NaCaBiMoO6 (Pna2_1) by an ML model of an optimally tuned hybrid -> predicted bandgap energy 5.2 eV
AuGa/diamond(001) Schottky contact by ML-r2SCAN with HSE06 band edges (remark: this method failed a lab check) -> n-SBH 4.7 eV
Cu4Al (Pca2_1) by ML-r2SCAN meta-GGA -> shear modulus μ 50 GPa
La3Np2PaCl6O6 (P4mm) by ML-r2SCAN meta-GGA -> shear modulus μ 34 GPa
Ba3CeRuO6 (R-3c) by ML-HSE06 hybrid DFT -> clamped-ion dielectric permittivity ε(∞) 4.8
Co8O2(TeO6)(AsO4)2 (Cmce) by ML-r2SCAN+U and HSE06 -> low-frequency dielectric constant 10
Ti4Pt4Al (Fmmm) by ML-r2SCAN meta-GGA -> ħω_p 3.1 eV
Mn6Si2B (P-62m) by ML-r2SCAN meta-GGA (remark: without LO-TO splitting) -> top zone-centre optical mode 582 cm⁻¹